Machine-learning estimates, not calculations

{"formula": "Sb₂Te(0001) on top of Al₂TiO₅(011)", "xc": "estimated r2SCAN+rVV10", "remark": "this method failed a lab check: work of separation", "work of separation [J m⁻²]": 0.2}
{"formula": "WTe₂(001) on top of LiAlSi(110)", "xc": "estimated r2SCAN+rVV10", "remark": "this method failed a lab check: work of separation", "work of separation [J m⁻²]": 0.33}
{"formula": "Zr(10-11) on top of cubic CdSe(110)", "xc": "estimated r2SCAN+rVV10", "remark": "this method failed a lab check: work of separation", "work of separation [J m⁻²]": 2.26}
{"formula": "WC(10-10) on top of LaInO₃(100)", "xc": "estimated r2SCAN+rVV10", "remark": "this method failed a lab check: work of separation", "work of separation [J m⁻²]": 1.89}